These calculated values have been blurred a little, so none is exact

Crystal & Space group & Case & Method & Remark & Result \\
\hline
monoclinic HfO2 & - & S on O's site next to Sr on Hf's site & approximate HSE06 & - & energy released by the reaction S_O(+2) + Sr_Hf(-2) → S_O–Sr_Hf(0) 1.47 eV \\
InGaZnO4 & P2/m & Zn on Ga's site next to a vacancy of In, an ordered alloy & approximate HSE06 & Zn_Ga–v_In can rearrange into a lower defect & energy gain upon Zn_Ga(-1) + v_In(-2) → Zn_Ga–v_In(-3) -0.05 eV \\
hafnon (HfSiO4) & - & N occupying one O site as a nearest neighbour of Y occupying one Hf site & approximate HSE06 & the host may rearrange around N_O–Y_Hf(+1) & binding energy of the complex formed via N_O(+2) + Y_Hf(-1) → N_O–Y_Hf(+1) 0.9 eV \\
Si-I & - & Sb_Si-Te_Si complex & approximate HSE06 & - & binding energy evaluated at mid-gap -0.5 eV \\
m-ZrO2 & - & complex of Y substituting for Zr and interstitial F & approximate HSE06 & Y_Zr–F_i(0) can rearrange into a lower defect; the host may rearrange around Y_Zr–F_i(0); Y_Zr–F_i can rearrange into a lower defect; the host may rearrange around F_i(0); F_i can rearrange into a lower defect & neutral binding energy 1.82 eV \\
wurtzite AlN & P63mc & vacancy on the nitrogen site beside a carbon atom occupying a nitrogen site & approximate HSE06 & - & binding energy associated with C_N(-1) + v_N(0) → C_N–v_N(-1) 0.97 eV \\
α-quartz SiO2 & - & C_O-Cu_i complex & approximate HSE06 & - & neutral complex dissociation energy 4.63 eV \\
4H-SiC & P63mc & substitutional B on the Si sublattice next to a vacant C site & approximate HSE06 & - & binding energy, neutral complex from neutral partners 3.33 eV \\
β-Ga2O3 & - & 1NN complex of Ge substituting for Ga with the Si-on-Ga substitution & approximate HSE06 & - & binding energy with pair and constituents neutral -0.83 eV \\
HfZrO4 & Pc & lanthanum in place of one hafnium atom paired with substitutional scandium on the hafnium sublattice, an ordered alloy & approximate HSE06 & - & binding energy at E_F = the conduction band's bottom -0.04 eV \\
zinc-blende GaP & F-43m & Zn replacing a Ga atom paired with a Ga vacancy & approximate HSE06 & Zn_Ga–v_Ga(0) can rearrange into a lower defect; the host may rearrange around Zn_Ga–v_Ga(0); Zn_Ga–v_Ga can rearrange into a lower defect; v_Ga can rearrange into a lower defect & fixed-charge binding energy (q = 0) 0.77 eV \\
θ-Al2O3 & - & N substituting for O as a nearest neighbour of Si substituting for Al & approximate HSE06 & - & equilibrium binding energy at the conduction band's bottom 0.77 eV \\
CaF2 & Fm-3m & Na_Ca-H_i pair & approximate HSE06 & - & defect-pair binding energy for Na_Ca(-1) + H_i(+1) → Na_Ca–H_i(0) 1.09 eV \\
diamond (C) & - & 1NN complex of a single S atom replacing C with an extra H atom between lattice sites & approximate HSE06 & - & binding energy for E_F pinned at the conduction band's bottom 1.27 eV \\
h-BN & P63/mmc & vacant N site next to a H interstitial & approximate HSE06 & - & binding energy (Fermi level at the valence band's top) 0.24 eV \\
cubic GaAs & - & Li at an interstitial site directly beside the V_Ga defect & approximate HSE06 & the atom fills the vacancy; v_Ga can rearrange into a lower defect & binding energy when E_F lies at the valence band's top 0.79 eV \\
MgO & Fm-3m & single N atom replacing O and the B-on-Mg substitution on neighbouring sites & approximate HSE06 & - & binding energy (positive if they attract) (between neutral defects) 5.96 eV \\
tetragonal SrTiO3 & - & V_Ti vacancy beside substitutional Nb on the Ti sublattice & approximate HSE06 & sensitive to the host's soft mode; the perfect host can distort, which the reference lacks; the host may rearrange around Nb_Ti–v_Ti(+1); Nb_Ti–v_Ti can rearrange into a lower defect; the host may rearrange around v_Ti(0); v_Ti can rearrange into a lower defect & binding energy (attraction positive) for Nb_Ti(+1) + v_Ti(0) → Nb_Ti–v_Ti(+1) -0.12 eV \\
rutile TiO2 & P42/mnm & single Al atom replacing Ti paired with an interstitial H atom at nearest-neighbour distance & approximate HSE06 & sensitive to the host's soft mode & complex binding energy, Al_Ti(0) + H_i(+1) → Al_Ti–H_i(+1) 0.46 eV \\
rhombohedral perovskite LaAlO3 & - & N on O's site next to N on O's site & approximate HSE06 & the host may rearrange around N_O(+2) & binding energy of the +2 complex 2.89 eV \\
A-type La2O3 & - & single Si atom replacing La immediately neighbouring the O monovacancy & approximate HSE06 & a level of v_O(-1) may be missing & fixed-charge binding energy (q = -2) 0.45 eV \\
bixbyite Y2O3 & - & Si occupying one Y site in the first coordination shell of Al on the Y sublattice & approximate HSE06 & - & fixed-charge binding energy (q = -1) 0.66 eV \\
bixbyite In2O3 & - & C on O's site next to N on O's site & approximate HSE06 & the host may rearrange around C_O(+4) & defect-pair binding energy for C_O(+4) + N_O(-1) → C_O–N_O(+3) 3.59 eV \\
wurtzite ZnO & - & Mg_Zn-V_O complex & approximate HSE06 & - & complex binding energy for total charge 0 -0.96 eV \\
wurtzite GaN & - & In occupying one Ga site with a single Li atom replacing Ga as its nearest neighbour & approximate HSE06 & - & binding energy (positive if they attract) (In_Ga(0) + Li_Ga(+1) → In_Ga–Li_Ga(+1)) 0.03 eV \\